NiAl(110)/LaGaO3(010) (orthorhombic perovskite structure) interface; ML-r²SCAN+rVV10 with HSE06 band edges; Schottky barrier Φ_n 2.40 eV
Pb(001)/Sr-terminated SrHfO3(101) (orthorhombic perovskite structure) interface; ML-r²SCAN+rVV10 with HSE06 band edges; Schottky barrier Φ_n 2.81 eV
Ni(001)/HfGeO4(001) (scheelite structure) interface; ML-r²SCAN+rVV10 with HSE06 band edges; Schottky barrier Φ_n 2.07 eV
Tl(0001)/NaCl(001) (rock salt structure) interface; ML-r²SCAN+rVV10 with HSE06 band edges; Schottky barrier Φ_n 2.48 eV
Pt(111)/BeO(10−10) (wurtzite structure) interface; ML-r²SCAN+rVV10 with HSE06 band edges; Schottky barrier Φ_n 6.16 eV
Co(0001)/BaF2(111) (fluorite structure) interface; ML-r²SCAN+rVV10 with HSE06 band edges; Schottky barrier Φ_n 3.29 eV
Pt3Sn(111)/Ta2O5(111) (B-type pentoxide structure) interface; ML-r²SCAN+rVV10 with HSE06 band edges; Schottky barrier Φ_n 1.54 eV
W(110) on Sn-ended SrSnO3(010) (orthorhombic perovskite structure); ML-r²SCAN+rVV10 with HSE06 band edges; Schottky barrier Φ_n 0.32 eV